The numbers that follow are not calculations or measurements: all are machine-learned estimates of what the specified method would give. Some random noise has been added.

At the surrogate DFT-HSE06 level, the pair binding energy (> 0 is attractive) for neutral defects for Au on Sc's site next to interstitial Cu in cubic Sc2O3 (Ia-3) is 4.7 eV.
The neutral-state binding energy that surrogate DFT-HSE06 assigns to the nearest-neighbour configuration of one arsenic atom in place of a host S atom and the zirconium adatom in 1L-WS2 is about 2.4 eV.
The short answer is that the surrogate DFT-HSE06 binding energy (positive if they attract) (between neutral defects) for the Pd<sub>i</sub>-Te<sub>O</sub> complex in ordered Hf<sub>0.5</sub>Zr<sub>0.5</sub>O<sub>2</sub> (No. 7, ordered alloy) is 0.92 eV.
Applied to an extra sulfur atom on the monolayer and the In_Te substitutional defect in adjacent positions in the 1L-MoTe2 lattice (remark: all defects neutral), surrogate DFT-HSE06 gives the pair binding energy as 2.28 eV.
We report the surrogate DFT-r2SCAN impurity-modified work of separation for W(110) in contact with TiSi-ended Mn5Si3-structured Ti5Si3(10-11) across an interface containing zirconium at a coverage of 0.28 ML (remark: not checked against measurements) as 3.5 J m-2.
[surrogate DFT-HSE06] The association energy (isolated defects minus complex) for neutral defects for fluorine substituting for germanium adjacent to tungsten substituting for germanium (F<sub>Ge</sub>–W<sub>Ge</sub>) in zinc blende SiGe (#216, compositionally ordered alloy) is 0.97 eV.
For a layer of Cr(110) on a substrate of SiO2(101) (α-cristobalite type) with carbon impurities at 4.1e14 cm⁻² sandwiched between them (remark: this method failed a lab check: a work of adhesion's change between two substrates), the surrogate r2SCAN+rVV10 interfacial work of separation is 0.2 J m-2.
If you need the relaxed separation work for Ir(111) on ZrO2(001) (baddeleyite type) with 9.9 sulfur atoms per square nanometre where the two meet (remark: not checked against measurements), surrogate DFT-r2SCAN gives 0.0 J m-2.
For the manganese interstitial at the interface that Si(110) forms with Ta (remark: an idealized interface), the surrogate DFT-r2SCAN interfacial dopant segregation energy is about -2.3 eV.
Our surrogate DFT-r2SCAN estimate of the relaxed work of adhesion for the interface between Co(0001) and HfO2(111) (baddeleyite type) containing a sheet density of 4.1e14 fluorine atoms per cm² (remark: not checked against measurements) is 1.1 J m-2.
As for gold at an interstitial site bound to a vacancy decorated with two B on adjacent substitutional sites in diamond cubic Si (Fd-3m), the interstitial trapping energy (energy before capture minus energy after, neutral charge states throughout) with surrogate DFT-HSE06 comes out at 5.3 eV.
The surrogate r2SCAN+rVV10 result for the work of separation of C-ended ζ-Fe2N-structured W2C(110) coated with Ru(0001), with titanium at 7.5 atoms per nm² at the boundary (remark: this method has passed no lab check, and failed one on pairs that react) is 4.5 J m-2.
The surrogate DFT-r2SCAN result for the dopant segregation energy of a single gold interstitial at an interface site in the Pt (fcc)/SiGe(110) stack (remark: an idealized interface) is -2.4 eV.
Within the surrogate DFT-HSE06 approximation, the binding energy E$_{b}$ (energy released on pairing) for neutral defects for an aluminum interstitial paired with interstitial titanium in rhombohedral perovskite lanthanum aluminium oxide takes the value 0.61 eV.
If surrogate DFT-HSE06 is used for the O_{Si}–N_{Si} center in zinc-blende SiGe (ordered alloy), the resulting E_bind (neutral defects, positive = bound) is 1.1 eV.
Note on the sodium interstitial at the buried interface of LaSi (FeB type)-covered Ge(001) (remark: an idealized interface): dopant segregation energy with surrogate DFT-r2SCAN is -2.2 eV.
